Approximate values from a learned model for possibly hypothetical materials (not calculations).

crystal & symmetry & case & method & remark & transition level below conduction band (0/-1) [eV] \\
\hline
rhombohedral BaGeF$_6$ & R$\bar{3}$ & point defect V$_{F}$ & ML-r2SCAN with HSE06 band edges & further charges may be stable & 3.0 \\
monoclinic La$_2$ScAlO$_6$ & P2$_1$/c & point defect Zr$_{Sc}$ & ML-r2SCAN with HSE06 band edges & further charges may be stable & 0.3 \\
HgP2 & P43212 & O on P's site & ML-r2SCAN with HSE06 band edges & further charges may be stable & 0.9 \\
monoclinic PdAs$_2$S$_4$ & P2$_1$/c & point defect S$_{Pd}$ & ML-HSE06 & further charges may be stable & 0.6 \\
orthorhombic ZrS$_3$ & Cmcm & point defect P$_{S}$ & ML-HSE06 & further charges may be stable & 0.6 \\
monoclinic PtN$_2$S$_2$ & C2/m & point defect C$_{N}$ & ML-HSE06 & further charges may be stable & 0.7 \\
orthorhombic GeAsS & Pnna & point defect Br$_{S}$ & ML-HSE06 & further charges may be stable & 0.8 \\
monoclinic AuGeAs & C2 & point defect Sn$_{As}$ & ML-r2SCAN with HSE06 band edges & further charges may be stable & 0.4 \\
rhombohedral ZnGeO$_3$ & R3c & point defect Co$_{O}$ & ML-r2SCAN with HSE06 band edges & further charges may be stable & 0.3 \\
tetragonal Ag$_2$BeSiSe$_4$ & I$\bar{4}$ & substitutional vanadium on the beryllium site & ML-DD-RSH-CAM & further charges may be stable & 0.1 \\
monoclinic Be$_2$Ge$_2$SbP$_3$ & C2 & point defect Zn$_{Ge}$ & ML-r2SCAN with HSE06 band edges & further charges may be stable & 1.1 \\
cubic ZnBe$_3$Se$_4$ & P$\bar{4}$3m & point defect N$_{Se}$ & ML-r2SCAN with HSE06 band edges & further charges may be stable & 3.4 \\